These calculated values have been blurred a little, so none is exact.

Note that the approximate HSE06 binding energy (positive if they attract) (Si_Al(+1) + v_N(+1) → Si_Al–v_N(+2)) for a defect pair of a vacancy on the N sublattice and substitutional Si on the Al site (V_{N}–Si_{Al}) in 2H-AlN is about -0.91 eV.
The segregation energy (from the interior of GaN) obtained with approximate HSE06 for the In0.25Ga0.75N/GaN(0001) heterostructure with an interfacial N atom replaced by As (2.85×10¹⁴ per cm²) is about -0.5 eV.
Q: What is the approximate HSE06 with spin–orbit coupling electron barrier from the first layer into the second for Al0.375Ga0.625As/GaAs on GaAs(110)? A: about -0.30 eV.
With the approximate r2SCAN (Ansatz, on a learned potential's structure, mesh ang: 32) functional, the segregation energy per defect for a (10-14) grain boundary in Ru, second form, with C in hole 2 and C in hole 3 and C for its tight atom works out to -0.92 eV.
Checked the approximate HSE06 energy relative to the main interface site (in place of Si, in the second atomic layer of Si) for an interfacial P_Ge or P_Si defect in the Ge/Si(001) heterostructure (1.69×10¹⁴ per cm²) and got 0.1 eV.
In the approximate r2SCAN description of diffusion of the Si_{Au}-V_{Au} complex in fcc Au (Fm-3m), the vacancy formation energy is about 0.45 eV.
Density functional theory with approximate r2SCAN (Ansatz, relaxing) puts the segregation energy per defect for the Ru (10-13) GB with one vacancy at the open site and one at the compressed site (2× supercell) at about -0.18 eV.
The approximate r2SCAN (VASP, on a learned potential's structure, coarse mesh) prediction for the segregation energy per defect of the Cl-doped Σ13(510) W grain boundary (interstitial positions 1 and 2 both occupied) is about -2.7 eV.
Note that the approximate HSE06 metastable transition level below conduction band (+2/+1) for a defect pair of a vacancy on the O sublattice and substitutional Ba on the Hf site (V_{O}–Ba_{Hf}) in m-HfO2 (remark: the host may rearrange around Ba_Hf–v_O(+2); a lower state of Ba_Hf–v_O(+2) may be missing) is about 4.27 eV.
The entry for CuS (0001) (P63/mmc) on LaCu2 (0001) (P6/mmm) records the approximate r2SCAN+rVV10 work of separation as 3.84 J/m².
Applied to diffusion of the In_{Ag}-V_{Ag} complex in fcc Ag (Fm-3m), approximate r2SCAN gives the activation energy of diffusion as 1.6 eV.
The approximate r2SCAN prediction for the top of the highest hop in which the guest moves of S migration by the vacancy mechanism in BN (P63/mmc, hexagonal, on N's site, paired with a vacancy of N, charge +2) (remark: The guest and the vacancy have formal charges of one sign, so they may repel, and be kept together only by the definition; At the highest saddle the closed shell isn't the lowest electronic state) is 3.89 eV.
The approximate PBE0 number for the transition level above valence band (-1/-2) of a defect pair of a vacancy on the O sublattice and substitutional C on the Al site (V_{O}–C_{Al}) in corundum (Al2O3) (remark: C_Al–v_O(-1) can rearrange into a lower defect; C_Al–v_O(-2) can rearrange into a lower defect; C_Al–v_O can rearrange into a lower defect) is 6.27 eV.
At the approximate r2SCAN (VASP, relaxed) level, the shift of the electron barrier for silicon contacted by amorphous Ti0.50Si0.50 (sample 10) with Sb in place of Si at site 2 of plane 2 (4 neighboring Si atoms) is about -0.27 eV.
Based on approximate HSE06 with spin–orbit coupling, the hole barrier from the first layer into the second for an Al0.4375Ga0.5625As0.5P0.5/GaAsP (P fraction 0.5625) heterostructure, coherently strained to (001)-oriented GaAs0.4375P0.5625 is estimated at -0.21 eV.
